Output of a DFT surrogate for known or invented materials:

Within ML-r2SCAN+rVV10, Pd(111) on Ni2Si(101) (Co2Si structure) (remark: this method failed a lab check) is found to have a work of separation of 3.97 J m-2.
NiAl(110) on CaMoO4(001) (scheelite structure) was studied in ML-r2SCAN+rVV10 (remark: this method failed a lab check), where its work of separation equals 0.63 J m-2.
Within ML-r2SCAN+rVV10, PbWO4(101) with an Al3Sc(111) overlayer (remark: this method failed a lab check) is found to have a work of separation of 0.70 J m-2.
Within ML-r2SCAN+rVV10, Sn-ended Ti2SnC(0001) with an Al(111) overlayer (remark: this method failed a lab check) is found to have a work of separation of 1.67 J m-2.
Pd(111) on B-ended ScB2(11−21) (aluminium diboride structure) was studied in ML-r2SCAN+rVV10 (remark: this method failed a lab check), where its work of separation equals 4.43 J m-2.
Within ML-r2SCAN+rVV10, Zn(0001) on W-ended W2B(001) (CuAl2 structure) (remark: this method failed a lab check) is found to have a work of separation of 3.31 J m-2.
Ta(110) on VC(110) (rock salt structure) was studied in ML-r2SCAN+rVV10 (remark: this method failed a lab check), where its work of separation equals 5.74 J m-2.
MoN(0001) with a Ta(110) overlayer was studied in ML-r2SCAN+rVV10 (remark: this method failed a lab check), where its work of separation equals 5.54 J m-2.
Within ML-r2SCAN+rVV10, Al-ended Ti2AlC(0001) with a Pb(001) overlayer (remark: this method failed a lab check) is found to have a work of separation of 1.18 J m-2.
Within ML-r2SCAN+rVV10, Sn-ended SrSnO3(010) with a Cu(001) overlayer (remark: this method failed a lab check) is found to have a work of separation of 1.74 J m-2.
baddeleyite-type ZrO2(111) with an AgMg(110) overlayer was studied in ML-r2SCAN+rVV10 (remark: this method failed a lab check), where its work of separation equals 1.01 J m-2.
Within ML-r2SCAN+rVV10, WSi2(001) with a Pb(111) overlayer (remark: this method failed a lab check) is found to have a work of separation of 1.46 J m-2.